# A fitted model's guesses for materials that may not exist (not calculations)

orthorhombic BaTiO3(010) on top of rhombohedral CdCN2(11-20)
functional: ML-r2SCAN+rVV10 with HSE06 band edges
Ev(BaTiO3) - Ev(CdCN2): -1.25 eV

In0.25Ga0.75As/In0.0625Al0.9375As heterojunction on Al0.125Ga0.875P(001)
functional: ML-HSE06 + SOC
remark: this method failed a lab check
Ev(In0.25Ga0.75As) - Ev(In0.0625Al0.9375As): 0.64 eV

β-Ga2O3/β-In0.5Ga1.5O3 heterojunction on β-Ga2O3(010)
functional: an ML model of a dielectric-dependent hybrid + SOC
remark: this method failed a lab check
Ec(β-In0.5Ga1.5O3) - Ec(β-Ga2O3): -0.51 eV

amorphous In82Sn11Mg7 oxide
functional: ML-r2SCAN
remark: a learned potential made the glass
static k value: 15.7

CaSc2O4 (Cmcm, #63)
functional: ML-r2SCAN
electronic dielectric constant: 4.17

Al0.25Ga0.75As/Al0.5Ga0.5As0.9375P0.0625 heterojunction on GaAs(001)
functional: ML-HSE06 + SOC
remark: this method failed a lab check
Ec(Al0.5Ga0.5As0.9375P0.0625) - Ec(Al0.25Ga0.75As): 0.15 eV

film of scheelite-type CaZnF4(001) on monoclinic As2Te3(201)
functional: ML-r2SCAN+rVV10
remark: this method failed a lab check
W_sep: 0.24 J/m^2

AlSb (F-43m, #216), interstitial antimony (Sb_{i})
functional: ML-HSE06
remark: further charges may be stable
(0/+) thermodynamic transition level above the valence band edge: 0.62 eV